Machine-learning estimates, not calculations

Ni2B(101) [I4/mcm]/MgGeN2(100) [Pna21] junction by ML-r2SCAN+rVV10 (remark: this method failed a lab check: work of separation) → work of separation per unit area 2.7 J/m^2
Pr2O2Te(101) [I4/mmm]/BaTiO3(110) [P4mm] junction by ML-r2SCAN+rVV10 → work of separation per unit area 0.8 J/m^2
Pnma Co2Si(101) on Im-3m Ta(110) by ML-r2SCAN+rVV10 → work of separation per unit area 5.7 J/m^2
Pt2Ge3(100) [Pnma]/LaOCl(001) [P4/nmm] junction by ML-r2SCAN+rVV10 (remark: this method failed a lab check: work of separation) → work of separation per unit area 0.4 J/m^2
HfH2(101) [I4/mmm]/Y2BiO2(001) [I4/mmm] junction by ML-r2SCAN+rVV10 → work of separation per unit area 1.7 J/m^2
Pb(001) bonded to Pd-terminated PdCoO2(0001) by ML-r2SCAN+rVV10 (remark: this method has passed no lab check, and failed one on pairs that react) → interface separation energy 3.1 J/m^2
Sn(110) [I41/amd]/YAg(110) [Pm-3m] junction by ML-r2SCAN+rVV10 → work of separation per unit area 2.1 J/m^2
CdS(100) [F-43m]/BaTiO3(100) [P4mm] junction by ML-r2SCAN+rVV10 → work of separation per unit area 1.1 J/m^2